Q: What does ML-hybrid DFT (HSE06) give for CrErO<sub>4</sub> (#98) (remark: 4f levels left out)?
A: The estimated E<sub>gap</sub> is 2.02 eV.

Q: What does ML-DFT (r2SCAN) give for Mn<sub>3</sub>NiLi<sub>2</sub>O<sub>8</sub> (#212)?
A: The incompressibility is 141 GPa.

Task: estimate the ML-r2SCAN+rVV10 with HSE06 band edges result for 1L α-In<sub>2</sub>Se<sub>3</sub> (octahedral In down)/TiN (100) (remark: this method failed a lab check).
Answer: n-SBH -0.55 eV

Task: estimate the ML-r2SCAN+rVV10 result for BeO (0001)A on SnO<sub>2</sub> (101) (remark: this method failed a lab check).
Answer: ideal work of separation (W<sub>sep</sub>) 2.49 J m⁻²